Neural-network predictions for real and hypothetical materials

Task: estimate the ML-r2SCAN+rVV10 result for K2Np3S8 (potassium neptunium sulfide) in C2/m, no. 12.
Answer: electron effective mass m* 5.5 mₑ

Task: estimate the ML-r2SCAN+rVV10 result for Li4YZnP3 (lithium yttrium zinc phosphide) in R3m, no. 160.
Answer: shear modulus μ 54 GPa

Q: What does ML-r2SCAN+rVV10 give for Pnma PtSi(100) on Fd-3m ZnRh2O4(111) (remark: this method failed a lab check)?
A: The work of separation is 3.40 J/m2.

Q: What does ML-r2SCAN+rVV10 give for a-Ge12S78Te10 (remark: a learned potential made the glass)?
A: The elastic modulus is 12.0 GPa.

Q: What does ML-r2SCAN give for MgB16Te16 in P3m1, no. 156?
A: The r2SCAN electronic dielectric constant is 8.6.

Task: estimate the ML-HSE06 + SOC result for an In0.6875Al0.3125As/AlAs0.375P0.625 heterostructure (substrate: InAs(001)) (remark: this method failed a lab check).
Answer: barrier height for holes going from In0.6875Al0.3125As to AlAs0.375P0.625 0.19 eV

Q: What does ML-r2SCAN+rVV10 give for a HfB2(0001) (P6/mmm)/Ti3Al(0001) (P6_3/mmc) junction (remark: this method failed a lab check)?
A: The work of separation is 6.53 J/m2.

Task: estimate the ML-r2SCAN+rVV10 with HSE06 band edges result for a film of MnAl(201) (P4/mmm) on Dy2O3(110) (Ia-3) (remark: this method failed a lab check; 4f levels left out).
Answer: n-type barrier height 1.38 eV